Q: What does ML-r2SCAN give for tetragonal C1 Ge1 Sc2 Y1 in #123?
A: The energy width ΔE of the hyperbolic window is 0.00 eV.

Task: estimate the ML-r2SCAN result for orthorhombic In3 N1 in #44.
Answer: energy width ΔE of the hyperbolic window 0.00 eV